Estimates from a network trained on simulations for known or invented materials (not calculations).

Within ML-r2SCAN and HSE06, NaNpO2(NO3)3 [C2/c] is found to have an electronic permittivity of 2.4.
Ga2InLuO6 [#15] was studied in ML-DFT (r2SCAN), where its electronic permittivity by r2SCAN equals 3.8.
Within ML-hybrid DFT (HSE06), F7HfLi3 [#8] is found to have an electronic permittivity of 2.0.
KP2S6Y [#2] was studied in ML-hybrid DFT (HSE06), where its electronic permittivity equals 4.5.
Within ML-DFT (r2SCAN), CuGaS2 [#1] is found to have an electronic permittivity by r2SCAN of 7.6.
ordered ZnSnAs0.5P1.5 [#5] was studied in ML-r2SCAN and r2SCAN+rVV10, where its electronic permittivity equals 11.
V2BSbS8 [R3] was studied in ML-DFT (r2SCAN), where its electronic permittivity by r2SCAN equals 10.
Within ML-hybrid DFT (HSE06), AuCsF4 [#140] is found to have an electronic permittivity of 2.2.
Within ML-hybrid DFT (HSE06), B2KO5TlZn [#1] is found to have an electronic permittivity of 2.9.
Within ML-hybrid DFT (HSE06), Ba5BrO12P3 [#1] is found to have an electronic permittivity of 2.9.
Within ML-DFT (r2SCAN), AsHgKO4 [#82] is found to have an electronic permittivity by r2SCAN of 3.1.
Within ML-hybrid DFT (HSE06), In2K2O6Pb [#12] is found to have an electronic permittivity of 3.4.
La2BiInO6 [P21/c] was studied in ML-DFT (r2SCAN), where its electronic permittivity equals 5.1.
Li2PdS6Tl2 [#9] was studied in ML-DFT (r2SCAN), where its electronic permittivity equals 9.
Within ML-r2SCAN+U and HSE06, CrSnF7 [C2] is found to have an electronic permittivity of 2.4.
Sr4Al3Ga3SeO12 [P-1] was studied in ML-DFT (r2SCAN), where its electronic permittivity equals 3.1.